## ordered K2Hf1.5Zr2.5ZnO10 in Cc, at 300 K
ML-DFT-r2SCAN results
κ_lat without phonon-isotope scattering: 2.1 W/(m K)